1. R-3m HgIn(11-20) on C2/c LuNbO4(110): ML-r2SCAN+rVV10 (remark: this method failed a lab check) work of separation W_sep 0.71 J m-2
2. AuPdRhHf [P-4m2]: ML-r²SCAN Drude plasma energy ħΩ_p 3.33 eV
3. Ru3Si4 [C2/m]: ML-HSE06 estimated energy gap 0.00 eV
4. BiSbTe3 [R3m], H_i: an ML model of the study of a defect (r2SCAN+rVV10, against HSE06's band edges) (remark: further charges may be stable) E_f(defect) at E_F = (E_V + E_C)/2 for the most favorable chemical potentials 1.59 eV
5. Lu2ZrO5 [Cmc21], (310) surface: ML-r²SCAN ionization potential (IP) 5.58 eV
6. non-crystalline (Al2O3)0.482(Sc2O3)0.336(SrO)0.109(SiO2)0.073: ML-r²SCAN (remark: a learned potential made the glass) estimated E_g including tail states 4.18 eV
7. Al2SiO5(001) with a silver(111) overlayer: ML-r2SCAN+rVV10 (remark: this method failed a lab check) work of separation W_sep 0.68 J m-2
8. Zn8BeAs2Se4S2 [Imm2]: ML-r2SCAN+rVV10 estimated energy gap 1.63 eV
9. non-crystalline Si0.66Al0.34O1.18N0.44: ML-r²SCAN (remark: a learned potential made the glass) ΔE_f -2.39 eV/atom
10. Mo2RuAl [Immm]: ML-r²SCAN bulk modulus K 244 GPa
11. Zn2YbSi2 [I4/mmm], migration of the ytterbium vacancy, path: the easiest: ML-r2SCAN on a learned potential's paths activation barrier for hopping 2.75 eV
12. Ga2Hf5C3(0001) surface [R-3m]: an ML model of the study of adsorption in HSE06 (starting from r2SCAN's structures) H adsorption energy (HSE06) -1.62 eV